Machine-learning estimates, not calculations

With ML-predicted r2SCAN+rVV10, we obtain for a film of Be(10$\bar{1}$0) on TiW(100) [bcc (100)] an ideal work of separation (W$_{sep}$) of 4.01 J m⁻². Calculations on a film of Tc(0001) on LaBr$_3$(11$\bar{2}$0) with ML-predicted r2SCAN+rVV10 (remark: this method failed a lab check: work of separation) yield an ideal work of separation (W$_{sep}$) of 0.61 J m⁻². Calculations on a film of In(101) on TiSb$_2$(101) with ML-predicted r2SCAN+rVV10 yield an ideal work of separation (W$_{sep}$) of 1.26 J m⁻². Calculations on a film of Ti$_5$Si$_3$(10$\bar{1}$0) on Ta$_3$N$_5$(001) with ML-predicted r2SCAN+rVV10 (remark: this method failed a lab check: work of separation) yield an ideal work of separation (W$_{sep}$) of 3.75 J m⁻². With ML-predicted r2SCAN+rVV10, we obtain for a film of SrAg$_5$(11$\bar{2}$1) on Ta$_3$N$_5$(110) (remark: this method failed a lab check: work of separation) an ideal work of separation (W$_{sep}$) of 1.38 J m⁻². With ML-predicted r2SCAN+rVV10, we obtain for a film of SrMg(110) on Tc(0001) an ideal work of separation (W$_{sep}$) of 2.4 J m⁻². Calculations on P63/mmc Nb4AlC3(0001) on Fd-3m SrPd2(100) with ML-predicted r2SCAN+rVV10 yield an ideal work of separation (W$_{sep}$) of 3.2 J m⁻². Calculations on a film of PtAs$_2$(110) on LiZnN(110) with ML-predicted r2SCAN+rVV10 yield an ideal work of separation (W$_{sep}$) of 1.26 J m⁻².